Estimates, from a fitted model

Columns: ML-estimated high-frequency dielectric constant; ML-estimated bandgap [electron volts]; ML-estimated Debye temperature [K]; ML-estimated volume per atom V₀ [Å³ per atom]; ML-estimated melting point T_m [kelvins]
FeSc2Se4: 7.5 1.3 261 23.4 1604
TlCl3: 3.6 3.4 123 28.7 437
BaSc2B2O7: 3.4 5.2 459 12.10 1770
Al2Br9K3: 2.7 5.3 131 33.9 570
WO1.55Te0.45: 9 0.8 259 14.53 1744
Ba3FeSbO7 (I4mm): 4.4 2.2 370 15.08 1802
B0.07Al0.93As: 8 2.1 390 22.0 1723
In5GaS9: 6.0 2.3 248 23.2 1288
NaGdCO4: 3.0 6.1 392 12.55 1446
Sm2SnB2O8: 3.5 4.8 503 11.54 1903
SrYFeO4: 4.6 2.2 472 13.04 1937
YFe7O12: 6.2 2.0 577 10.41 1765
Ge0.99Si0.01S2: 5.1 3.5 246 24.6 1100
SrF0.3Br1.7: 3.1 6.3 198 28.7 1066
YTa3O9: 4.8 4.1 471 12.13 2181
HfO3Zn: 4.0 5.1 442 11.45 2043